Learned estimates of DFT results for known or invented materials (not simulated directly).

Compound & Method & Remark & Predicted Tauc gap energy E_T [eV] \\
\hline
melt-quenched amorphous Hf18.3Si10Zr7.5O49.4N14.8 & ML-r2SCAN with HSE06's shift & a learned potential made the glass; this method failed a lab check & 3.99 \\
melt-quenched amorphous Ta17.3Pb8.7Si7.3O66.7 & ML-r2SCAN with HSE06's shift & a learned potential made the glass; this method failed a lab check & 4.48 \\
melt-quenched amorphous Ge26.3Si3.8Zn2.4Ti1.7O65.9 & ML-r2SCAN with HSE06's shift & a learned potential made the glass; this method failed a lab check & 4.83 \\
melt-quenched amorphous In31.8Si2.7W2.3Sn1.1O62.1 & ML-r2SCAN with HSE06's shift & a learned potential made the glass; this method failed a lab check & 2.67 \\
melt-quenched amorphous germanium-silicon-tellurium-selenium (30 at.% Ge, 8 at.% Si, 14 at.% Te and 48 at.% Se) & ML-r2SCAN with HSE06's shift & a learned potential made the glass; this method failed a lab check & 1.11 \\
amorphous Ni49Si35Al16 oxynitride with 14% N & ML-r2SCAN with HSE06's shift & a learned potential made the glass; this method failed a lab check & 4.32 \\
melt-quenched amorphous Si22.2Zr9.4Al2O66.3 & ML-r2SCAN with HSE06's shift & a learned potential made the glass; this method failed a lab check & 5.86 \\
amorphous B57Sb24In19 oxide & ML-r2SCAN with HSE06's shift & a learned potential made the glass; this method failed a lab check & 4.12 \\
melt-quenched amorphous phosphorus-tellurium-selenium-sulfur (28 at.% P, 28 at.% Te, 23 at.% Se and 21 at.% S) & ML-r2SCAN with HSE06's shift & a learned potential made the glass; this method failed a lab check & 1.08 \\
melt-quenched amorphous Y18.6Ta12Si3.8O65.6 & ML-r2SCAN with HSE06's shift & a learned potential made the glass; this method failed a lab check & 5.11 \\
melt-quenched amorphous Si17.5Y16.4Al2.6O63.5 & ML-r2SCAN with HSE06's shift & a learned potential made the glass; this method failed a lab check & 6.32 \\
amorphous In72Sc28 oxide & ML-r2SCAN with HSE06's shift & a learned potential made the glass; this method failed a lab check & 2.75 \\
amorphous Al50S28Te22 & ML-r2SCAN with HSE06's shift & a learned potential made the glass; this method failed a lab check & 1.86 \\
melt-quenched amorphous La21.4Sc21.4O42.9N14.3 & ML-r2SCAN with HSE06's shift & a learned potential made the glass; this method failed a lab check & 3.33 \\
amorphous W oxynitride with 33% N & ML-r2SCAN with HSE06's shift & a learned potential made the glass; this method failed a lab check & 3.12 \\
amorphous Al60P40 oxide & ML-r2SCAN with HSE06's shift & a learned potential made the glass; this method failed a lab check & 6.78 \\
amorphous Si54Te26Zr20 & ML-r2SCAN with HSE06's shift & a learned potential made the glass; this method failed a lab check & 1.37 \\
melt-quenched amorphous Sc24Y16O60 & ML-r2SCAN with HSE06's shift & a learned potential made the glass; this method failed a lab check & 5.39 \\
melt-quenched amorphous Ge20Zr8.2Nb3.3Si1.3O67.2 & ML-r2SCAN with HSE06's shift & a learned potential made the glass; this method failed a lab check & 4.91 \\
amorphous La77Zn23 oxide & ML-r2SCAN with HSE06's shift & a learned potential made the glass; this method failed a lab check & 4.50 \\
amorphous Cu68Ta32 oxide & ML-r2SCAN with HSE06's shift & a learned potential made the glass; this method failed a lab check & 3.91 \\
melt-quenched amorphous P19Te11.2O69.8 & ML-r2SCAN with HSE06's shift & a learned potential made the glass; this method failed a lab check & 3.92 \\
amorphous P3Se93Nb4 & ML-r2SCAN with HSE06's shift & a learned potential made the glass; this method failed a lab check & 1.39 \\
melt-quenched amorphous Si22.2Al7.8Zn7O63 & ML-r2SCAN with HSE06's shift & a learned potential made the glass; this method failed a lab check & 5.12 \\